Estimated by a model fitted to DFT

a hexagonal Zr(10-10)/tetragonal Sn(110) junction was studied in ML-estimated r2SCAN+rVV10, where its work of separation equals 3.06 J m⁻².